Surrogate-model predictions for possibly hypothetical materials:

[ML-r2SCAN+rVV10] a-SiN1.083 (mass density 2.513 g cm⁻³) (remark: a learned potential made the glass): Young's modulus of elasticity = 184 GPa
[ML-r2SCAN with hybrid band edges] Si0.6Al0.4N1.2/4H-SiC stack (remark: a learned potential made the glass; this method failed a lab check): electron injection barrier = 1.01 eV
[ML-r2SCAN with HSE06's shift] a-YTeSe (atomic ratio Y:Te:Se = 33:22:45) (remark: a learned potential made the glass; this method failed a lab check): predicted Tauc optical gap = 1.77 eV
[ML-DFT-r2SCAN] SrCaGaPd in Cmmm: plasma energy ħω_p = 3.78 eV
[an ML model of a dielectric-dependent hybrid+SOC] Ca0.5Sr0.5TiO3/Sr0.5Ba0.5TiO3 heterojunction, strained to SrTiO3 (001) (remark: this method failed a lab check): valence-band edge of Sr0.5Ca0.5TiO3 above that of Ba0.5Sr0.5TiO3 = -0.15 eV
[ML-r2SCAN+U] Mn3TiO8 in P1, no. 1: electron effective mass = 3.0 m_0
[ML-DFT-r2SCAN] Ti4CrC5(01-15) surface in R-3m, no. 166: electron work function = 4.21 eV
[ML-DFT-HSE06] SrCr2O6(10-11) surface in P-31m, no. 162, from the bulk band edges: VBM depth below vacuum = 7.20 eV
[ML-r2SCAN+rVV10 with HSE06 band edges] orthorhombic FeP2 (010) deposited on orthorhombic CsS (011): valence-band edge of FeP2 above that of CsS = -0.72 eV
[ML-DFT-HSE06] Mg2MnBiO6 in P-1, no. 2: optical permittivity ε_opt = 4.76
[ML-r2SCAN+rVV10 with HSE06 band edges] Fm-3m SrS(100) on P3121 AlAsO4(01-12): valence-band edge of SrS above that of AlAsO4 = 2.72 eV
[ML-DFT-r2SCAN] dilithium acetylide (Li2C2) in Cmce, no. 64, 300 K: isotopically pure lattice thermal conductivity = 8.5 W m-1 K-1
[ML-DD-RSH-CAM] Ca2SiO4 in Cm, O on Ca's site (remark: further charges may be stable): (0/−) thermodynamic transition level above the valence band edge = 3.46 eV
[ML-r2SCAN+rVV10 with HSE06 band edges] β-W (111) contact to orthorhombic RuP2 (101) (remark: this method failed a lab check): Schottky barrier Φn = 0.39 eV
[ML-DFT-r2SCAN] La2CoRhSe3S3(210) surface in Pnc2, no. 30, from the bulk band edges: VBM depth below vacuum = 4.87 eV
[ML-DFT-r2SCAN] HfCu2Zn2 in Pmmn, no. 59: plasma energy ħω_p = 4.86 eV
[ML-r2SCAN+rVV10 with HSE06 band edges] BaF2 (110) covered by Li (110): Schottky barrier Φn = 1.56 eV
[ML-r2SCAN+rVV10 with HSE06 band edges] Pm-3m MgPd(100) on Ia-3 Lu2O3(100) (remark: this method failed a lab check): Schottky barrier Φn = 1.78 eV
[ML-r2SCAN+U] RbAlCrO5 in P21/c, no. 14: B0 = 28.9 GPa
[ML-PBE0] BaMgHfSnO6 in F-43m (remark: without LO-TO splitting): highest Γ-point phonon frequency = 773 cm⁻¹
[ML-DFT-r2SCAN] Na2N in Fmmm, no. 69, neutral v(N) center, N-rich limit: E_form = 1.30 eV
[ML-r2SCAN+U] CuAuVO5 in Cmme, no. 67: rigidity modulus = 24.5 GPa
[ML-r2SCAN+rVV10] a-Al–Ba–Hf–Sn–O–N (27.6 at.% Al, 8.6 at.% Ba, 5.9 at.% Hf, 3.2 at.% Sn, 28.5 at.% O and 26.3 at.% N) (remark: a learned potential made the glass): energy of formation = -2.23 eV atom⁻¹
[ML-HSE06+SOC] Hg0.1875Cd0.8125Se0.125Te0.875/MgTe heterojunction, strained to ZnTe (001) (remark: this method failed a lab check): valence-band edge of Hg0.1875Cd0.8125Se0.125Te0.875 above that of MgTe = 0.78 eV